Estimates for ideal, clean interfaces

Compound & Theory & Remark & Result \\
\hline
Fm-3m ScSb(100) on R-3m Bi(01-12) & ML-predicted r2SCAN+rVV10 & - & work of interfacial separation 0.6 J/m2 \\
Sn-ended 211 MAX-type Zr$_{2}$SnC(0001) with a Cu(111) overlayer & ML-predicted r2SCAN+rVV10 & this method has passed no lab check, and failed one on pairs that react & work of separation (WoS) 2.7 J/m2 \\
F-43m GaN(100) on top of R3m GeTe(11-20) & ML-predicted r2SCAN+rVV10 & - & work of interfacial separation 2.1 J/m2 \\
P63/mmc Tb(0001) on Pm-3m TmIn3(100) & ML-predicted r2SCAN+rVV10 & - & work of interfacial separation 2.5 J/m2 \\